{"compound": "trigonal ordered W0.5Mo0.5S2", "space_group": "P-3m1, #164", "system": "S(Mo)", "method": "ML-r2SCAN+rVV10 with HSE06 band edges", "remark": "further charges may be stable", "transition level above valence band (0/-1) [eV]": 0.7}
{"compound": "monoclinic Sn2CaSr2N2", "space_group": "P21/m, #11", "system": "(011) facet", "method": "ML-r²SCAN", "surface energy [J/m2]": 0.7}
{"compound": "Pm-3m LaCd(110) on Pmn21 Cu2HgSiS4(010)", "method": "ML-r2SCAN+rVV10 with HSE06 band edges", "remark": "this method failed a lab check", "electron barrier [eV]": 0.5}
{"compound": "bilayer Ce2GeI2", "method": "ML-r2SCAN+rVV10", "remark": "this method failed a lab check", "work of separation [J/m²]": 0.21}